| Compound | Theory | VBO (film − the substrate) [eV] |
|---|---|---|
| cubic LiBr(100)/trigonal MgI$_{2}$(0001) junction | ML-r2SCAN+rVV10 with HSE06 band edges | -0.35 |
| F-43m SiC(100) on R3m MoS2(0001) | ML-r2SCAN+rVV10 with HSE06 band edges | -1.06 |
| antifluorite K$_{2}$S(111)/monoclinic Ba$_{2}$ZnO$_{3}$(001) junction | ML-r2SCAN+rVV10 with HSE06 band edges | 0.61 |
| orthorhombic BeSiN$_{2}$(010)/orthorhombic InS(100) junction, fit 3 | ML-r2SCAN+rVV10 with HSE06 band edges | -0.80 |
| cubic Cu$_{3}$TaS$_{4}$(100)/C54 RuAl$_{2}$(001) junction | ML-r2SCAN+rVV10 with HSE06 band edges | -1.88 |
| P-6m2 GaSe(0001) on Fm-3m Li2S(111) | ML-r2SCAN+rVV10 with HSE06 band edges | -0.15 |
| cubic CuCl(100)/monoclinic SrSiO$_{3}$(11-1) junction | ML-r2SCAN+rVV10 with HSE06 band edges | 3.00 |
| rhombohedral InF$_{3}$(01-12)/orthorhombic Cs$_{2}$P$_{3}$(111) junction | ML-r2SCAN+rVV10 with HSE06 band edges | -6.13 |